Estimates, from a fitted model

For each compound: ML-estimated band gap [electronvolts]; ML-estimated melting point [kelvin]; ML-estimated volume per atom [Å³]; ML-estimated bulk modulus K [GPa]; ML-estimated formation enthalpy per atom [eV per atom]
GeZn0.2Cd0.8Ag2S4 | 2.29 1147 22.5 59 -0.45
Zn0.99Mg0.01S | 3.67 1878 19.84 76 -1.1
Ba1.98Zn0.02HfS4 | 1.79 1809 27.1 63 -2.2
Ag3 Se3 Zr1 | 1.00 1143 22.6 49.6 -0.67
C2 Ca1 Ce2 K2 O12 Si1 | 3.37 1337 13.95 69 -2.8
P2 Te3 | 1.03 642 27.5 27.5 0.04
Al1 O4 Sr1 Tb1 | 5.74 2050 12.29 156 -3.6
P4 Rh1 Sn4 | 0.81 1063 21.5 84 -0.34